ZnO-Lu₂O₃-In₂O₃ glass (26.9 mol% Lu₂O₃ and 11 mol% In₂O₃, balance ZnO)
functional: ML-r²SCAN+rVV10
remark: a learned potential made the glass
mean nearest-neighbour bond distance: 2.118 Å

Ta₂VBr₁₂ [#2]
functional: ML-r²SCAN+U+rVV10
vib. free energy (600 K): -212 meV/atom

FeOsZn [#129]
functional: ML-r2SCAN
electronic density of states N(EF) with SO coupling: 0.457 per eV per atom

VC10N2H8O3 [I222]
functional: ML-r²SCAN+rVV10 and HSE06
max. longitudinal piezo coefficient e: 0.06 C m⁻²

Hf₄Ru₂Ag [#1]
functional: ML-r2SCAN
lowest Drude plasma frequency: 2.07 eV

Al₇SnAu₃C [#59]
functional: ML-r2SCAN
cohesive energy of the solid: 4.20 eV per atom

Be₃MoN₄ [#186]
functional: ML-r2SCAN
net magnetization: 0.000 μ_B/atom

ZrSbSe [#8]
functional: ML-r²SCAN+rVV10
vib. free energy (100 K): 23.8 meV/atom

Ba₄MnMoO₈ [#55]
functional: ML-r²SCAN+rVV10
min(E_non-FM) − EFM: -13 meV per magnetic atom

SrCo₁₂B₆ [#166], neutral cobalt vacancy defect, Co-rich
functional: ML-r2SCAN
ΔM_tot: -0.41 μ_B

Ca₇CeCu₇Ir₇ [#6]
functional: ML-r2SCAN
lowest of the three principal unscreened plasma energies: 1.75 eV

Ba₃Ca₂Zn₉Pd₆ [#1]
functional: ML-r2SCAN
lowest-energy plasmon: 9.7 eV